| compound | symmetry | theory | result |
|---|---|---|---|
| CrNi₄Ru | C2/m | ML-DFT (r2SCAN) | unscreened free-electron (Drude) plasma energy 3.54 eV |
| AgGa₆Al | P-1 | ML-DFT (r2SCAN) | cohesive energy Ec including the spin-orbit interaction 2.82 eV atom⁻¹ |
| Pd₅Zn₆ | Pm | ML-DFT (r2SCAN) | ε″ (interband, 0.75 eV) 41.9 |
| Ni2Fe3As4 | P42/m | ML-DFT (r2SCAN) | magnitude of the spin polarization at the Fermi level 0.3 % |
| Zr₂CuAg | P4mm | ML-DFT (r2SCAN) | formation energy with SOC -0.14 eV atom⁻¹ |
| Ta₂CuAg | Cmm2 | ML-DFT (r2SCAN) | 550 nm reflectance 57.4 % |
| Co3Zn13 | Amm2 | ML-DFT (r2SCAN) | ρλ along the worst axis 24.4 ×10⁻¹⁶ Ω m² |
| LaTeY | P4/nmm | ML-DFT (r2SCAN) | total DOS at the Fermi energy 0.64 per eV per atom |